Properties predicted by machine learning for real and hypothetical materials (not simulated directly):

ML-r²SCAN+rVV10 with HSE06 band edges run on face-centered cubic Pt(100)/rhombohedral NaTmS2(0001) (remark: this method failed a lab check; 4f levels left out) finished: barrier height ΦBn = 2.57 eV
ML-r²SCAN with HSE06's shift run on non-crystalline GeSiSbTe (atomic ratio Ge:Si:Sb:Te = 5:28:5:62) (remark: a learned potential made the glass; this method failed a lab check) finished: predicted optical gap E_opt from Tauc extrapolation = 1.06 eV
ML-r²SCAN run on amorphous Fe40Hf32Y28 oxynitride with 50% N (remark: a learned potential made the glass) finished: static dielectric constant = 21.2
ML-r²SCAN with HSE06's shift run on amorphous Si70P22Ta8 oxide (remark: a learned potential made the glass; this method failed a lab check) finished: predicted optical gap E_opt from Tauc extrapolation = 5.80 eV
an ML model of a dielectric-dependent hybrid + SOC run on SrHf0.5Ti0.5O3–LaScO3 heterointerface on a (001) BaZr0.5Ti0.5O3 substrate (remark: this method failed a lab check) finished: valence-band edge of SrHf0.5Ti0.5O3 above that of LaScO3 = -0.07 eV
ML-r²SCAN run on non-crystalline Zr–Ti–Bi–O (21.3 at.% Zr, 6.9 at.% Ti, 6.2 at.% Bi and 65.6 at.% O) (remark: a learned potential made the glass) finished: static dielectric constant = 25.5
ML-HSE run on MgHfF6 [Cmme] finished: predicted band-gap energy = 9.52 eV
ML-DD-r²SCANH with spin-orbit coupling run on ZnBe4Te5 [I-4m2] finished: predicted band-gap energy = 2.63 eV
ML-HSE run on Sc2S3 (131) surface [Fddd], from the bulk band edges finished: ionization energy = 6.18 eV
ML-r²SCAN run on Sc2Pd3Cu2 [C2/m] (remark: without LO-TO splitting) finished: highest optical phonon frequency at Γ = 255 cm^-1
ML-r²SCAN+rVV10 with HSE06 band edges run on KBaPSe4 [Pnma], Se interstitial, Δμ at the growth limit of lowest defect ΔHf (remark: further charges may be stable) finished: defect formation energy E^f for a mid-gap Fermi level = 0.85 eV
ML-r²SCAN run on BaMgAg4Sn2 [I4/mmm] finished: ħω_p = 4.30 eV